Surrogate-model predictions

bixbyite In2O3 (Ia-3), Ti on In's site next to interstitial N; surrogate DFT-HSE06 (remark: shallow levels aren't counted); transition level above valence band (+1/0): 1.72 eV
ZnTe (F-43m), Ti on Zn's site next to a vacancy of Te; estimated DFT-HSE06 (remark: shallow levels aren't counted); transition level above valence band (0/-1): 2.05 eV
alpha-aluminum oxide (R3̄c), Al-site Mg complexed with a vanadium interstitial; estimated DFT-HSE06 (remark: shallow levels aren't counted); transition level above valence band (0/-1): 6.72 eV
quartz (silicon dioxide) (P3₂21), Sc_Si-Zr_Si complex; ML-estimated DFT-HSE06 (remark: shallow levels aren't counted); transition level above valence band (+1/0): 0.64 eV
Si (Fd-3m), Co migration by the interstitial mechanism, diamond-cubic, charge +3; surrogate DFT-r2SCAN; migration barrier: 1.01 eV
h-BN (P63/mmc), Nb on B's site next to a vacancy of B; estimated DFT-HSE06; binding energy (positive if they attract) (Nb_B(0) + v_B(-3) → Nb_B–v_B(-3)): 2.57 eV
bromellite (beryllia), Y_Be-V_O complex; surrogate DFT-HSE06 (remark: shallow levels aren't counted); transition level above valence band (+3/+2): 2.99 eV
polar orthorhombic hafnia (Pca2₁), P_O-W_Hf complex; surrogate DFT-HSE06 (remark: shallow levels aren't counted); transition level above valence band (+5/+3): 1.95 eV
4H-silicon carbide (P6₃mc), P_Si-Te_C complex; ML-DFT-HSE06; binding energy (positive if they attract) (P_Si(+1) + Te_C(0) → P_Si–Te_C(+1)): 0.85 eV
IGZO (InGaZnO₄) (P2/m), K_Ga-V_O complex, alloy with ordered site occupancy; ML-estimated DFT-HSE06; binding energy (positive if they attract) (K_Ga(0) + v_O(+2) → K_Ga–v_O(+2)): 1.43 eV
wurtzite AlN (P63mc), B on Al's site next to interstitial Cl; ML-predicted DFT-HSE06; binding energy (positive if they attract) (B_Al(0) + Cl_i(+1) → B_Al–Cl_i(+1)): 1.33 eV
titania (TiO₂) (I4₁/amd), Taᵢ migration, anatase, charge state +5; surrogate DFT-HSE06; migration barrier: 2.41 eV
wurtzite zinc(II) oxide (P6₃mc), N_O-Oᵢ complex; ML-estimated DFT-HSE06 (remark: shallow levels aren't counted); transition level above valence band (+4/+3): 0.16 eV
baddeleyite (zirconium dioxide), Be_Zr-I_O complex; ML-estimated DFT-HSE06 (remark: shallow levels aren't counted); transition level above valence band (+3/+1): 0.84 eV
ordered Hf₀.₅Zr₀.₅O₂ (Pc), Li_Hf-Re_Zr complex, alloy with ordered site occupancy; surrogate DFT-HSE06; binding energy (positive if they attract) (Fermi level at the conduction band's bottom): -1.18 eV
cubic gallium(III) arsenide, Ni_Ga-Fᵢ complex; ML-predicted DFT-HSE06; binding energy (positive if they attract) (Ni_Ga(0) + F_i(-1) → Ni_Ga–F_i(-1)): 0.23 eV
aluminum arsenide (AlAs) (F4̄3m), interstitial vanadium diffusion, zinc-blende, charge state +1; surrogate DFT-HSE06; migration barrier: 1.13 eV
La2O3 (P-3m1), Cl migration by the vacancy mechanism, hexagonal, on O's site, paired with a vacancy of O, charge +1; ML-estimated DFT-r2SCAN; migration barrier: 2.63 eV
diamond-cubic germanium (Fd3̄m), Bi_Ge-Crᵢ complex; estimated DFT-HSE06 (remark: shallow levels aren't counted); transition level above valence band (+2/+1): 0.37 eV
wurtzite gallium(III) nitride, Clᵢ-Nᵢ complex; estimated DFT-HSE06; binding energy (positive if they attract) (between neutral defects): 1.7 eV
tetragonal SrTiO3 (I4/mcm), P on Ti's site next to W on Sr's site; ML-predicted DFT-HSE06; binding energy (positive if they attract) (between neutral defects): 0.52 eV
HfSiO4 (I41/amd), Hf on Si's site next to Mo on Hf's site; estimated DFT-HSE06; binding energy (positive if they attract) (Hf_Si(0) + Mo_Hf(+1) → Hf_Si–Mo_Hf(+1)): 0.36 eV
cubic gallium(III) phosphide, Be_Ga-Hᵢ complex; estimated DFT-HSE06; binding energy (positive if they attract) (Fermi level at mid-gap): 1.02 eV
beta-Ga2O3 (C2/m), N on O's site next to Se on O's site; ML-estimated DFT-HSE06 (remark: shallow levels aren't counted); transition level above valence band (+2/+1): 1.31 eV
cubic diamond (carbon), Al_C-Zr_C complex; estimated DFT-HSE06; binding energy (positive if they attract) (between neutral defects): 1.41 eV
zinc-blende ZnSe, C_Se-La_Zn complex; estimated DFT-HSE06 (remark: shallow levels aren't counted); transition level below conduction band (+1/0): 2.16 eV
magnesia (MgO) (Fm3̄m), B_Mg-Hf_Mg complex; ML-predicted DFT-HSE06; binding energy (positive if they attract) (B_Mg(-1) + Hf_Mg(0) → B_Mg–Hf_Mg(-1)): 2.09 eV
cadmium telluride (CdTe) (F4̄3m), Pᵢ migration, zinc-blende, charge state +5; estimated DFT-r2SCAN; migration barrier: 1.69 eV
zinc-blende GaSb (F-43m), Mn on Ga's site next to P on Sb's site; ML-predicted DFT-HSE06 (remark: shallow levels aren't counted); transition level above valence band (0/-1): 0.15 eV
cubic scandia (Ia3̄), P_Sc-Si_O complex; ML-predicted DFT-HSE06; binding energy (positive if they attract) (P_Sc(+2) + Si_O(0) → P_Sc–Si_O(+2)): 2.66 eV
tetragonal rutile stannic oxide, N_O-Ti_Sn complex; estimated DFT-HSE06 (remark: shallow levels aren't counted); transition level below conduction band (+5/+4): 2.13 eV
2H-MoS2 (P63/mmc), F on S's site next to interstitial vanadium (V, which isn't a vacancy); ML-estimated DFT-HSE06; binding energy (positive if they attract) (F_S(0) + vanadium_i(0) → F_S–vanadium_i(0)): 1.15 eV